Estimated by a model fitted to DFT

Calculations on Ge migration by the interstitial mechanism in GaN [P63mc] (wurtzite, charge 0) with estimated HSE06 yield a migration barrier of 1.25 eV.
With ML-r2SCAN, we obtain for diffusion of Ni-site Lu via Ni vacancies in Ni [#225] (fcc) a migration barrier of 1.49 eV.